Neural-network predictions (not simulated directly):

When triclinic intermetallic LaMn3Zn5Cu2 (P-1) is calculated with ML-r²SCAN, the elastic stiffness constant C12 is 54 GPa.

When Cs3La2HoGe6 (Pmc21) is calculated with ML-r²SCAN, the elastic stiffness constant C12 is 19 GPa.

We ran ML-r²SCAN on Au4Sn3Sb (Pmm2) and found that its elastic stiffness constant C12 is 75 GPa.

When Sr3NbO6 (P21/c) is calculated with ML-r²SCAN, the elastic stiffness constant C12 is 87 GPa.

We ran ML-r2SCAN+rVV10 on monoclinic Ba3YSb3 (barium yttrium antimonide) (C2/c) and found that its elastic stiffness constant C12 is 20 GPa.

We ran ML-r²SCAN on trigonal Zr2CN4 (P-3m1) and found that its elastic stiffness constant C12 is 145 GPa.

We ran ML-r2SCAN+rVV10 on trigonal Mo2TeS3 (P3m1) and found that its elastic stiffness constant C12 is 52 GPa.

We ran ML-r²SCAN on orthorhombic intermetallic Eu2Ag3Bi (Pmc2_1) and found that its elastic stiffness constant C12 is 38 GPa.

We ran ML-r²SCAN on GeNb3Te6 (P63/mcm) and found that its elastic stiffness constant C12 is 33 GPa.

We ran ML-r²SCAN on rhombohedral TlLuO2 (thallium lutetium oxide) (R-3m) and found that its elastic stiffness constant C12 is 64 GPa.

When tetragonal intermetallic SrAg8Sc4 (I4/mmm) is calculated with ML-r²SCAN, the elastic stiffness constant C12 is 61 GPa.

We ran ML-r²SCAN on TiVCo (Imma) and found that its elastic stiffness constant C12 is 125 GPa.

We ran ML-r²SCAN on Zn2NiSn2IrRu2 (Pmmm) and found that its elastic stiffness constant C12 is 144 GPa.

We ran ML-r²SCAN on tetragonal intermetallic BaPt2ZnSn (I-4m2) and found that its elastic stiffness constant C12 is 60 GPa.

When ZnCrSnF6 (Cc) is calculated with ML-r2SCAN+U, the elastic stiffness constant C12 is 24 GPa.

We ran ML-r2SCAN+rVV10 on triclinic Be6Sr4TeP6 (P-1) and found that its elastic stiffness constant C12 is 29 GPa.

When La11Gd5O24 (C2) is calculated with ML-r²SCAN, the elastic stiffness constant C12 is 98 GPa.

When YPt3Ga4 (P4/mmm) is calculated with ML-r²SCAN, the elastic stiffness constant C12 is 115 GPa.

We ran ML-r²SCAN on tetragonal intermetallic Ir2MoTi (P4/mmm) and found that its elastic stiffness constant C12 is 146 GPa.

We ran ML-r²SCAN on trigonal intermetallic Ti2Mn4Al3 (P-3m1) and found that its elastic stiffness constant C12 is 51 GPa.

When orthorhombic Ga4Cu3Si2SnPt2 (Pmmn) is calculated with ML-r²SCAN, the elastic stiffness constant C12 is 94 GPa.

We ran ML-r²SCAN on tetragonal intermetallic Lu3IrAu2 (P4/mmm) and found that its elastic stiffness constant C12 is 100 GPa.

When Cs15Te6I2Br (C2221) is calculated with ML-r2SCAN+rVV10, the elastic stiffness constant C12 is 6 GPa.

We ran ML-r2SCAN+rVV10 on trigonal TiAs2O6F2 (P-3) and found that its elastic stiffness constant C12 is 30 GPa.